| Compound | Space group | Method | m$_e$* (DOS) [m0] |
|---|---|---|---|
| HfGa$_2$O$_5$ | P2/m | ML-r2SCAN+rVV10 | 0.38 |